Rough figures, taken from calculations and perturbed at random

Formula, Symmetry, System, Functional, Remark, +5/+3 thermodynamic level (from VBM) [eV]
monoclinic HfO2, P21/c, nearest-neighbour pair of Nb at a site normally held by Hf and the S_O substitutional defect, approximate HSE06, a level of Nb_Hf–S_O may be missing, 1.04